Compound	Symmetry	Case	Theory	Remark	Result
La2Cu2O2SeS	P4mm	S vacancy, in the growth that favours it most	ML-r2SCAN with HSE06 band edges	further charges may be stable	formation energy with the Fermi level at midgap 1.94 eV
orthorhombic Ca<sub>3</sub>SiO	Imma, No. 74	C at the O position (CO), in the growth that favours it most	ML-r2SCAN with HSE06 band edges	further charges may be stable	formation energy with the Fermi level at midgap 1.54 eV
orthorhombic Nb<sub>3</sub>GaO<sub>9</sub>	Pmc2<sub>1</sub>, No. 26	H interstitial (H<sub>i</sub>)	an ML model of the study of a defect (r2SCAN, against HSE06's band edges)	further charges may be stable	defect formation enthalpy at mid-gap E<sub>F</sub> under the growth conditions most favourable to the defect -0.74 eV
trigonal ZnMgSe<sub>2</sub>	P3m1, No. 156	native Zn interstitial (Zn<sub>i</sub>), in the growth that favours it most	ML-r2SCAN+rVV10 with HSE06 band edges	further charges may be stable	formation energy with the Fermi level at midgap 1.38 eV
orthorhombic Li<sub>3</sub>AsTe<sub>4</sub>	Pmn2<sub>1</sub>, No. 31	H interstitial (H<sub>i</sub>)	an ML model of the study of a defect (r2SCAN, against HSE06's band edges)	further charges may be stable	defect formation enthalpy at mid-gap E<sub>F</sub> under the growth conditions most favourable to the defect 1.47 eV
tetragonal Zr<sub>3</sub>HfO<sub>8</sub>	I-42m, No. 121	Fe at the Hf position (FeHf), in the growth that favours it most	ML-r2SCAN with HSE06 band edges	further charges may be stable	formation energy with the Fermi level at midgap 0.28 eV
monoclinic SnHgAg<sub>2</sub>Se<sub>3</sub>S	Cm, No. 8	H interstitial (H<sub>i</sub>)	an ML model of the study of a defect (r2SCAN, against HSE06's band edges)	further charges may be stable	defect formation enthalpy at mid-gap E<sub>F</sub> under the growth conditions most favourable to the defect 0.82 eV
chalcopyrite-ordered GaInAs<sub>2</sub>	-	Ga antisite on the In site (GaIn), in the growth that favours it most	ML-r2SCAN+rVV10 with HSE06 band edges	further charges may be stable	formation energy with the Fermi level at midgap 0.03 eV
cubic UTaCu<sub>6</sub>Se<sub>8</sub>	F-43m, No. 216	I at the Se position (ISe), in the growth that favours it most	ML-r2SCAN with HSE06 band edges	further charges may be stable	formation energy with the Fermi level at midgap 1.16 eV
tetragonal WBaO<sub>4</sub>	I4<sub>1</sub>/a, No. 88	vacancy on the W sublattice (VW), in the growth that favours it most	ML-r2SCAN with HSE06 band edges	further charges may be stable	formation energy with the Fermi level at midgap 4.55 eV
CsO12Se2Ta3	P-3m1, No. 164	point defect Ce(Ta), at the allowed chemical potentials that minimize its formation energy	ML-r2SCAN with HSE06 band edges	further charges may be stable	formation energy with the Fermi level at midgap 1.32 eV
BaY2Si2O7F2	P-1	interstitial H, in the growth that favours it most	ML-r2SCAN with HSE06 band edges	further charges may be stable	formation energy with the Fermi level at midgap 1.44 eV
cubic FeMnNbSi	F-43m, No. 216	vacancy on the Nb sublattice (VNb), in the growth that favours it most	ML-r2SCAN with HSE06 band edges	further charges may be stable	formation energy with the Fermi level at midgap 1.98 eV
monoclinic Sn<sub>2</sub>Al<sub>4</sub>Sc<sub>4</sub>Sb<sub>2</sub>Te<sub>11</sub>	C2/c, No. 15	N at the Te position (NTe)	an ML model of the study of a defect (r2SCAN+rVV10, against HSE06's band edges)	further charges may be stable	defect formation enthalpy at mid-gap E<sub>F</sub> under the growth conditions most favourable to the defect 2.11 eV
tetragonal Al<sub>2</sub>ZnGeN<sub>4</sub>	I-42m, No. 121	Pt interstitial (Pt<sub>i</sub>)	an ML model of the study of a defect (r2SCAN, against HSE06's band edges)	further charges may be stable	defect formation enthalpy at mid-gap E<sub>F</sub> under the growth conditions most favourable to the defect 7.86 eV
orthorhombic BaGe<sub>2</sub>	-	Ti at the Ge position (TiGe), in the growth that favours it most	ML-r2SCAN with HSE06 band edges	further charges may be stable	formation energy with the Fermi level at midgap 2.06 eV